Machine-learning estimates, not calculations

Calculations on P-3m1 SrZn2As2(10-11) on P63mc GaN(10-10) with ML-r2SCAN+rVV10 yield an interfacial work of separation of 1.12 J m⁻². With ML-r2SCAN+rVV10, we obtain for P63/mmc Ti2AlC(0001) on Fm-3m CaF2(110) (remark: this method failed a lab check: work of separation) an interfacial work of separation of 0.92 J m⁻².